Estimates, from a fitted model

Columns: ML-estimated refractive index n; ML-estimated Debye temperature θ_D [kelvin]; ML-estimated optical dielectric constant; ML-estimated enthalpy of formation [eV per atom]; ML-estimated incompressibility [gigapascals]
BaMgSi2O6 | 1.7 470 2.73 -3.32 80
Ag2ZrCl6 | 1.9 150 3.62 -1.48 21.1
Mg3B4Mo3O18 | 1.8 430 3.02 -2.47 54
CrH2O2 | 1.9 510 3.56 -1.43 57
BiSiAsO6 | 2.0 460 4.23 -1.97 141
NH4ZnF3 | 1.5 390 2.16 -1.49 31.3
SrH4SO6 (C2/c) | 1.5 340 2.41 -1.75 41.1
Rb2SiCl6 | 1.6 170 2.70 -1.86 12.9